Estimated by a model fitted to DFT

anatase TiO2, Br-on-O substitution immediately neighbouring a vacancy on the O sublattice by ML-estimated HSE06 (remark: shallow levels aren't counted) -> +5/+3 ionization level above the VBM 0.89 eV
wurtzite GaN in P63mc, nearest-neighbor pair of a Mn atom at an interstitial site and Ca substituting for Ga by ML-HSE06 (remark: shallow levels aren't counted) -> energy of the 0/-1 transition above the valence band top 2.86 eV
HfSiO4 in I41/amd, In in place of one Si atom next to Re substituting for Hf by ML-HSE06 (remark: shallow levels aren't counted) -> -1/-2 ionization level above the VBM 5.64 eV
C in Fd-3m, nearest-neighbor pair of a C_i interstitial and Na substituting for C by ML-predicted HSE06 (remark: shallow levels aren't counted) -> +2/+1 ionization level above the VBM 0.82 eV
ZrSiO4 in I41/amd, P on O's site next to interstitial vanadium (V, which isn't a vacancy) by ML-predicted HSE06 (remark: shallow levels aren't counted) -> transition level above valence band (0/-1) 5.52 eV
Hf0.5Zr0.5O2 in hafnia's polar orthorhombic form, with Hf and Zr in alternate (001) planes, Lu at a site normally held by Zr adjacent to Fe at an interstitial site by ML-estimated HSE06 (remark: shallow levels aren't counted) -> transition level above valence band (0/-1) 3.82 eV
beta-Si3N4 in P63/m, vacant N site paired with a single Li atom replacing Si at nearest-neighbour distance by ML-HSE06 (remark: shallow levels aren't counted) -> (-2/-4) level measured from the valence band maximum 5.23 eV
fluorite CaF2, yttrium at a calcium site beside a rhenium atom occupying a calcium site by ML-estimated HSE06 (remark: shallow levels aren't counted) -> E(0/-1) − E_VBM 8.36 eV
monoclinic HfO2, Ti in place of one Hf atom beside Ta replacing a Hf atom by ML-predicted HSE06 (remark: shallow levels aren't counted) -> -2/-3 level, VBM-referenced 5.63 eV
monoclinic ZrO2, complex of aluminum on the zirconium site and a S_O substitution by ML-HSE06 (remark: shallow levels aren't counted) -> transition level above valence band (+1/-1) 2.3 eV
sphalerite (ZnS), gallium substituting for zinc next to phosphorus on the sulfur site by ML-predicted HSE06 (remark: shallow levels aren't counted) -> position of the +1/0 level above the VBM 0.12 eV
bulk hexagonal BN, Cl on N's site next to interstitial Cu by estimated HSE06 (remark: shallow levels aren't counted) -> thermodynamic charge transition level (0/-1) from the valence band 4.71 eV
4H-SiC, Ti_C substitutional defect adjacent to the P-on-C substitution by ML-predicted HSE06 (remark: shallow levels aren't counted) -> thermodynamic charge transition level (+2/+1) from the valence band 0.59 eV
zinc-blende AlAs, nearest-neighbour pair of the As monovacancy and a single Cl atom replacing As by estimated HSE06 (remark: shallow levels aren't counted) -> transition level above valence band (+3/+1) 0.51 eV
zinc-blende GaAs in F-43m, first-neighbour pair formed by the F_i defect and Ga at a site normally held by As by estimated HSE06 (remark: shallow levels aren't counted) -> 0/-1 ionization level above the VBM 0.39 eV
silicon, first-neighbour pair formed by a single H interstitial and the P-on-Si substitution by ML-HSE06 (remark: shallow levels aren't counted) -> ε(+2/0) − E_V 0.08 eV